Neural-network predictions for known or invented materials

ML-r2SCAN+rVV10 predicts that AgInGeSe4 in I-4, #82 has an average lattice thermal conductivity κL at 300 K without isotope scattering (Boltzmann transport equation, r2SCAN) of 1.93 W/(m K).

ML-HSE06 hybrid DFT predicts that Ge30Se9Te61 glass (remark: a learned potential made the glass) has an estimated band gap excluding tail states of 1.30 eV.

ML-r2SCAN+rVV10 gives 75.1HfO2–19TiO2–5.8Sc2O3 glass (mol%) (remark: a learned potential made the glass) a density ρ of 8.06 g/cm^3.

ML-r2SCAN meta-GGA predicts that Hf2Cr3Ru in P63/mmc, #194 has a modulus of rigidity (G) of 66 GPa.

ML-r2SCAN meta-GGA gives Sc5Zr in Amm2, #38 a plasma energy ħω_p of 2.30 eV.

ML-r2SCAN meta-GGA gives amorphous Fe35B30Zr24Ta11 (remark: a learned potential made the glass) a density ρ of 8.14 g/cm^3.

ML-r2SCAN+rVV10 predicts that the (211) surface of B4SbAs3 in P-43m has a surface energy γ of 1.69 J/m2.

ML-HSE06 hybrid DFT gives GaSbSi7O18 in P1, #1 an estimated energy gap of 5.71 eV.

ML-r2SCAN+rVV10 predicts that Mg3GeP2Se2 in Pmmm, #47 has an estimated energy gap of 0.34 eV.

ML-HSE06+SOC predicts that the In0.5625Al0.0625Ga0.375As/In0.125Al0.625Ga0.25As0.3125Sb0.6875 heterojunction, (110) orientation, at the in-plane lattice constant of GaSb (remark: this method failed a lab check) has a conduction band lineup (second layer measured from the first layer) of 1.19 eV.

ML-r2SCAN+D3 predicts that Sb26Ge8Si6La41Se19 glass (remark: a learned potential made the glass) has a formation energy per atom (ΔEf) of -1.33 eV/atom.

ML-r2SCAN meta-GGA predicts that Hf2Pt3Ag in P4mm, #99 has a resistivity ρ at 300 K of 9.8 μΩ-cm.

ML-r2SCAN meta-GGA gives amorphous Zn71Al29 oxide (remark: a learned potential made the glass) a low-frequency dielectric constant of 10.8.

ML-r2SCAN meta-GGA gives Sr3Zn5Cu6Ir2 in P212121, #19 a formation enthalpy of -0.21 eV/atom.

ML-r2SCAN+rVV10 predicts that the (510) surface of Ag2GeTeSe2 in Cmc21 (from the bulk band edges) has a VBM depth below vacuum of 5.37 eV.

ML-r2SCAN meta-GGA predicts that a neutral vacancy on the Au sublattice in BiAuIn2 in Cmcm, #63 (in the gold-rich limit) has a formation enthalpy of 0.70 eV.